Crystal & Symmetry & Case & Theory & Remark & Result \\
\hline
NbVAsPO$_{10}$ & C2/c, monoclinic & neutral vanadium vacancy (Vac$_\text{V}$), V-rich & ML-r2SCAN & - & defect formation energy 13.1 eV \\
R-3m CaCN2(01-12) on Pmmn RuB2(110) & - & - & ML-r²SCAN+rVV10 & this method failed a lab check & work of separation W$_{sep}$ 1.1 J/m² \\
SrIrGa2 & Pmmn & - & ML-r2SCAN & - & shear modulus 31 GPa \\
crystalline MoWC2 on amorphous ZrO2 & - & - & ML-r2SCAN & a learned potential made the glass; this method failed a lab check & Φ$_{m}$,eff 4.2 eV \\